Predictions of a model fitted to DFT for materials that may not exist.

At the ML-r2SCAN+U shifted to the HSE06 gap level, Cr2CuAgSe4 in #187 shows an estimated absorption edge offset above E_g of 0.683 eV. At the ML-r2SCAN level, La3Mg2AgAu3 in Amm2 shows a smallest eigenvalue of the unscreened plasma frequency tensor of 2.94 eV. According to ML-r2SCAN, Li3Mn4 in #148 has an elastic modulus c13 of 12 GPa. At the ML-r2SCAN level, AuSn5 in #63 shows a density of states at the Fermi energy including spin-orbit interaction of 0.452 per eV per atom. According to ML-r2SCAN+rVV10, a bcc Cs(100)/orthorhombic Sr3Sn2O7(100) stack has a closest atomic contact across the interface of 2.91 Å. At the ML-r2SCAN level, InIrGd4 in #29 shows an elastic modulus c13 of 43 GPa. At the ML-r2SCAN+rVV10 level, the Mo2C(111)–Bi(0001) interface (remark: this method failed a lab check) shows an equilibrium wetting angle θ_eq of 0 degrees. According to ML-r2SCAN, Rh3AgHf2 in #69 has a Re ε_r at 633 nm wavelength of 4.8. According to ML-r2SCAN+rVV10 shifted to the HSE06 gap, NpAg2Cs2Te4 in #12 has an absorption threshold for vertical transitions at α = 10 μm⁻¹ of 1.59 eV. According to ML-r2SCAN+rVV10, NiBiTe4 in P2/m has a ρλ along the worst axis of 29.7 ×10⁻¹⁶ Ω m². At the ML-r2SCAN level, Ni8ScVB2 in #191 shows a reflectivity (550 nm) of 63.1 %. At the ML-r2SCAN level, WCaSi2 in #57 shows a Young's modulus (Y) of 189 GPa. According to ML-r2SCAN, K3SnHF8 in #15 has a highest infrared-active longitudinal optical mode frequency of 1784 cm^-1. According to ML-r2SCAN, KNiH3 in Pm-3m has a maximum local spin magnetic moment μ_spin within a sphere of 0.88 μ_B. According to ML-r2SCAN+U shifted to the HSE06 gap, YCoW2O8 in P1 has a double refraction at long wavelengths of 0.142. According to ML-r2SCAN, K6Ta3Co3Cu2Zn2As10 in P-4m2 has a volume of 23.4 A^3/atom. According to ML-r2SCAN+rVV10, Hf3V2Te15 in Amm2 has an absorptive part of the interband relative permittivity at 2 eV of 12.2. At the ML-r2SCAN+rVV10 shifted to the HSE06 gap level, RbNa2TlI4 in P2/m shows an estimated absorption edge offset above E_g of 0.235 eV. At the ML-r2SCAN level, CdLi2GeSe4 in #121 shows an energy separation ΔE to the next valence band of 0.012 eV. According to ML-r2SCAN, Pt17Co2Hf9 in #64 has an rms electron group velocity at E_F of 3.62 ×10⁵ m/s. At the ML-r2SCAN+rVV10 with HSE06 band edges level, cubic AlAs(110)/cubic PbTiO3(100), coincidence cell 2 shows a conduction band offset (AlAs relative to PbTiO3) of 1.25 eV. At the ML-r2SCAN level, Sc3MnRu4 in P4/mmm shows an unscreened plasma energy of the conduction electrons of 5.28 eV. According to ML-r2SCAN, a neutral Lu vacancy in KLuGe3Se7 in P4/mmm (Lu-rich) has a Δμ_tot of 0.45 μ_B. According to ML-r2SCAN, RuNiLa2 in #38 has a ħω_p (max) of 2.81 eV. At the ML-r2SCAN level, RhTiZrC in #186 shows a lowest Drude plasma frequency of 3.14 eV. According to ML-r2SCAN, Cu2CdSiTeS3 in Cm has a Frohlich constant for electrons of 0.370. According to ML-r2SCAN, RuMnO4 in #109 (for T = 300 K) has a LTC along the c-axis of 36 W/m·K. At the ML-r2SCAN with HSE06's shift level, a-Ta2O5–Bi2O3–Al2O3–BaO (32.1 mol% Ta2O5, 31.2 mol% Bi2O3, 20.2 mol% Al2O3, 16.5 mol% BaO) (remark: a learned potential made the glass; this method failed a lab check) shows a refractive index n at λ = 633 nm of 2.105. At the ML-r2SCAN level, Tb4N2Te3 in #12 (for T = 300 K) shows a median free path of the heat carriers of 17.1 nm. According to ML-r2SCAN, Zr2PoAu3Al4 in #115 has a resistivity scaling figure of merit ρλ for the best axis of 20.5 ×10⁻¹⁶ Ω m². At the ML-r2SCAN level, Pt6CrMo in #123 shows an absorptive part of the interband relative permittivity at 1.5 eV of 43.3. According to ML-r2SCAN, CoCdMg14O16 in #6 has a Weiss temperature of -112 K.